Surrogate-model predictions

Q: What does surrogate HSE06 give for a complex of lithium at a gallium site and an extra, interstitial chlorine atom in wurtzite GaN in P63mc?
A: The binding energy for E_F pinned at the conduction band's bottom is 1 eV.

Q: What does estimated HSE06 give for substitutional Si on the Al sublattice next to Si on the Al site in α-Al2O3?
A: The fixed-charge binding energy for Si_Al(-1) + Si_Al(+1) → Si_Al–Si_Al(0) is 1.1 eV.